Calculated results with some random noise added

## wurtzite AlN, Si on Al's site next to interstitial N
approximate HSE06 results
binding energy, neutral complex from neutral partners: 4.63 eV

## alpha-Al2O3, Si at a site normally held by Al adjacent to the C_O substitutional defect
approximate HSE06 results
fixed-charge binding energy for C_O(+2) + Si_Al(+1) → C_O–Si_Al(+3): -0.41 eV

## hexagonal La2O3 in P-3m1, Al_La-H_i complex
approximate HSE06 results
fixed-charge binding energy (q = -1): 0.35 eV

## TiO2 in I41/amd, mobile interstitial P in charge state +5, anatase
approximate HSE06 results
migration energy (in all three dimensions): 2.96 eV

## Al in Fm-3m, manganese migration by the vacancy mechanism, fcc, on Al's site, paired with a vacancy of Al
approximate r2SCAN results
migration barrier (in all three dimensions): 1.1 eV

## SiO2, Cr on interstitial sites carrying total charge 0, α-quartz, unpaired electrons: 4
approximate HSE06 results
diffusion barrier (along [0 0 1]): 1.04 eV

## diamond (C), N substituting for C and substitutional O on the C site on neighbouring sites
approximate HSE06 results
fixed-charge binding energy (q = 0): 4.76 eV

## ZnO, vanadium interstitial migration, doubly positive, unpaired electrons: 3
approximate DFT (r2SCAN) results
remark: In r2SCAN a form with the displaced host atom further from the guest, or the host further rearranged, lies up to 0.2 eV below the lowest compact form; At the lowest form or the saddle a carrier is only weakly bound, and spreads over much of the supercell
E_mig within the (0 0 1) plane: 0.61 eV

## Ga2O3 in C2/m, interstitial Hf diffusion, β-phase, charge +4
approximate r2SCAN results
remark: In r2SCAN a form with the displaced host atom further from the guest, or the host further rearranged, lies up to 0.4 eV below the lowest compact form
diffusion barrier (along [0 0 1]): 1.29 eV

## InGaZnO4 in P2/m, V_Ga-V_O complex, an ordered alloy
approximate HSE06 results
remark: v_Ga can rearrange into a lower defect
binding energy associated with v_Ga(-3) + v_O(+2) → v_Ga–v_O(-1): 3.58 eV

## silicon, Ga on Si's site next to interstitial F
approximate HSE06 results
binding energy for E_F pinned at mid-gap: 1.16 eV

## cubic GaAs, Si_Ga substitution beside carbon at an arsenic site
approximate HSE06 results
energy lowering upon pairing, C_As(-1) + Si_Ga(+1) → C_As–Si_Ga(0): 0.58 eV